Rough figures, taken from calculations and perturbed at random

α-SnO [P4/nmm], Ga on Sn's site next to Y on Sn's site by approximate HSE06 => pair binding energy at total charge +2 0.75 eV